These calculated values have been blurred a little, so none is exact.

Applied to In on Hf's site next to interstitial H in monoclinic HfO2 (P21/c), approximate HSE06 hybrid DFT gives the complex binding energy (energy released on pairing) for (In_Hf–H_i) (q = 0) formed from In_Hf (q = -1) + H_i (q = +1) as about 0.33 eV.
In the case of B substituting for Al or Ga at the AlAs/GaAs(001) interface (impurity sheet density 1.56×10¹⁴ cm⁻²), the shift of the VBO and CBO (AlAs − GaAs) from approximate HSE06 hybrid DFT is about 0.0 eV.
The valence band lineup (first layer measured from the second layer) that approximate HSE06 + spin-orbit coupling assigns to the In0.8125Ga0.1875As0.375P0.625/In0.6875Ga0.3125As0.5625P0.4375 heterojunction on a (001) InP substrate is about -0.1 eV.
Checked the approximate HSE06 hybrid DFT highest saddle-point energy for solute jumps for diffusion of the Be_B-V_B complex in zinc-blende boron monoarsenide (F-43m, q = -4) (remark: The guest and the vacancy have formal charges of one sign, so they may repel, and be kept together only by the definition; In r2SCAN a form with the empty site further from the guest, or the host further rearranged, lies up to 0.3 eV below the lowest compact form; The r2SCAN search in 216 sites also met a path whose top is at only about 3.1 eV) and got 1.98 eV.
The table lists the approximate r²SCAN (VASP, unrelaxed, k points: 2) bulk-to-site segregation energy for an amorphous Ti0.50(Si,Ge)0.50 contact on Si0.5Ge0.5 (sample 17) with As next to 3 Ti, 2 Ge and 2 Si atoms at void site 3 of the film as 0.1 eV.
For the solute–vacancy pair binding energy (negative = repulsive) of diffusion of the Ni_Au-V_Au complex in gold (remark: 2 of the search's elastic bands or relaxations gave no result, which could hide a lower path), approximate r2SCAN meta-GGA yields about 0.04 eV.
Q: What is the approximate HSE06 hybrid DFT complex binding energy (energy released on pairing) for neutral defects for the F_S-Se_S associate in 2H-molybdenum(IV) sulfide (remark: F_S–Se_S(0) has its parts in two layers)? A: 0.41 eV.
